ML estimates for real and hypothetical materials

Ca₄Al₂Ir₃Ru₃ [R3m], (0001) facet
functional: ML-DFT (r2SCAN)
workfunction: 2.52 eV